Estimated by a model fitted to DFT

Compound & System & Method & Remark & Result \\
\hline
wurtzite BeO & -1 state of Be-site Y with an adjacent Be vacancy & ML-estimated r2SCAN & - & migration barrier 3.12 eV \\
rutile TiO2 & P_O substitutional defect in the first coordination shell of Cu at an interstitial site & surrogate HSE06 & - & binding energy (attraction positive) for P_O(-1) + Cu_i(+1) → P_O–Cu_i(0) 0.55 eV \\
bixbyite In2O3 & complex of a Ca atom occupying an In site and Si at an In site & ML-predicted HSE06 & shallow levels aren't counted & ε(+1/0) − E_V 0.7 eV \\
hexagonal La2O3 & Sn on La's site next to interstitial O & surrogate HSE06 & - & energy gain upon Sn_La(-3) + O_i(-2) → Sn_La–O_i(-5) -0.31 eV \\